Surrogate-model predictions

{"formula": "hexagonal NbB2(10-11) on cubic ScPt(111)", "xc": "ML-predicted r²SCAN+rVV10", "work per unit area to separate the interface into two free surfaces [J/m²]": 2.9}
{"formula": "Im-3m Na(110) on Pnma GdAlO3(100)", "xc": "ML-predicted r²SCAN+rVV10", "remark": "this method failed a lab check: work of separation", "work per unit area to separate the interface into two free surfaces [J/m²]": 0.5}
{"formula": "Pm-3m TmIn3(110) on Pnma MoO3(100)", "xc": "ML-predicted r²SCAN+rVV10", "remark": "this method failed a lab check: work of separation", "work per unit area to separate the interface into two free surfaces [J/m²]": 2.2}
{"formula": "Cmcm TlI(001) on I41/a ZrGeO4(112)", "xc": "ML-predicted r²SCAN+rVV10", "work per unit area to separate the interface into two free surfaces [J/m²]": 0.6}
{"formula": "cubic LaRh2(110) on rhombohedral BiFeO3(11-20)", "xc": "ML-predicted r²SCAN+rVV10", "remark": "this method failed a lab check: work of separation", "work per unit area to separate the interface into two free surfaces [J/m²]": 3.1}
{"formula": "trigonal TiTe2(0001) on trigonal CaI2(0001)", "xc": "ML-predicted r²SCAN+rVV10", "remark": "this method failed a lab check: work of separation", "work per unit area to separate the interface into two free surfaces [J/m²]": 0.2}
{"formula": "Cmcm SrSn(001) on R-3m NiBr2(0001)", "xc": "ML-predicted r²SCAN+rVV10", "remark": "this method failed a lab check: work of separation", "work per unit area to separate the interface into two free surfaces [J/m²]": 0.4}
{"formula": "La(001) on Ga-ended Ti2GaC(0001) (211 MAX structure)", "xc": "ML-predicted r²SCAN+rVV10", "remark": "this method has passed no lab check, and failed one on pairs that react", "reversible work per unit area to separate the interface into two free surfaces [J/m²]": 2.4}